Output of a DFT surrogate for possibly hypothetical materials (not simulated directly).

## YZrGe$_4$ (1 3 1) surface [No. 65]
ML-r²SCAN results
work function: 4.03 eV

## a-(TiO$_2$)$_{0.62}$(GeO$_2$)$_{0.38}$
ML-HSE results
remark: a learned potential made the glass
predicted gap with tail states: 4.17 eV